Approximate values from a learned model for real and hypothetical materials (not calculations).

crystal  space group  method  bulk modulus [GPa]
triclinic Re2Sn10ThPbSe6N10  P-1  ML-r²SCAN  30.5
rhombohedral LuBiTe3  R3m  ML-r²SCAN+rVV10  31.0
rhombohedral Y3Zr3Te6Rh4  R-3  ML-r²SCAN+rVV10  90
triclinic LaSiSbO6  P1  ML-r²SCAN  127
triclinic AuGaScMgY6  P1  ML-GGA-PBEsol  53
tetragonal Cu2NaSbS4  I-42m  ML-r²SCAN  53
Y4SGe3  R-3m  ML-r²SCAN+rVV10  78
orthorhombic IrNiRuAs  Pmn2_1  ML-r²SCAN  245